None of the values below was calculated or measured; each is a machine-learned estimate of what the named method would yield. Some random noise has been added.

Method: estimated r²SCAN; property: energy of segregation (dopant at the optimal interface site minus dopant in the semiconductor); structure: one platinum atom in an interstitial position in the interfacial region of a-Al<sub>2</sub>O<sub>3</sub>/Si<sub>3</sub>Ge(001) (remark: an idealized interface; a learned potential made the glass); value: -2.7 eV.
The value we adopt for the estimated r²SCAN+rVV10 relaxed interfacial work of separation of an interface holding 4.1 oxygen atoms per square nanometre between Ru(0001) and La<sub>2</sub>SiO<sub>5</sub>(-101) (remark: this method failed a lab check: a work of adhesion's change between two substrates) is 1.31 J m⁻².
For the binding energy (positive if they attract) (between neutral defects) for Mo on Al's site next to interstitial Na in α-Al2O3 (R-3c), the estimated HSE value is 1.0 eV.
For reference, the estimated HSE sequential binding energy (energy with which the preformed neutral cluster holds one further neutral interstitial) for an extra iron atom between lattice sites held at a vacancy with four As on neighbouring lattice sites in diamond-cubic germanium (Fd-3m, #227) is 2.61 eV.
Within the estimated HSE approximation, the association energy for neutral defects (positive means attraction) for a defect pair of a substitutional Re dopant and the Li interstitial (Re_Ge–Liᵢ) in germanium takes the value 1.5 eV.
When the Tl(0001)/B-terminated TaB<sub>2</sub>(0001) interface after the addition of 1.2e15 chlorine atoms per square centimetre (remark: not checked against measurements) is treated with estimated r²SCAN, the relaxed interfacial work of separation is 0.15 J m⁻².
The predicted best-site segregation energy (interface minus semiconductor interior) for the Mo_i defect at the a-Sc<sub>0.6</sub>La<sub>0.4</sub>O<sub>1.5</sub>/Si(001) interface (remark: an idealized interface; a learned potential made the glass), using estimated r²SCAN, is 0.6 eV.
